Estimated by a model fitted to DFT

- cubic BN, Nb_B substitution next to the N vacancy: ML-HSE06 (remark: shallow levels aren't counted) transition level for -1/-2 relative to the VBM 5.4 eV
- HfZrO4 (Pc), Be on Hf's site next to Ta on Hf's site, an ordered alloy: estimated HSE06 (remark: shallow levels aren't counted) +1/0 ionization level above the VBM 1.12 eV
- Si2N2O (Cmc21), Ge on Si's site next to Nb on Si's site: surrogate HSE06 (remark: shallow levels aren't counted) +1/0 charge-state transition energy above the VBM 3.24 eV
- bixbyite Sc2O3, substitutional W on the Sc site immediately neighbouring substitutional Y on the Sc site: ML-HSE06 (remark: shallow levels aren't counted) thermodynamic charge transition level (+1/0) from the valence band 4.68 eV
- zinc-blende InP (F-43m), nearest-neighbour configuration of a single Cl atom replacing P and the As-on-In substitution: estimated HSE06 (remark: shallow levels aren't counted) thermodynamic +2/+1 level above the valence band 1.07 eV
- monoclinic HfO2, B on Hf's site next to Si on Hf's site: ML-predicted HSE06 (remark: shallow levels aren't counted) transition level above valence band (-1/-3) 5.04 eV
- cassiterite (SnO2), Cl_O-V_O pair: ML-HSE06 (remark: shallow levels aren't counted) position of the +3/+1 level above the VBM 2.04 eV
- α-quartz SiO2, single N atom replacing O directly beside Al on the Si sublattice: estimated HSE06 (remark: shallow levels aren't counted) E(+3/+2) − E_VBM 0.53 eV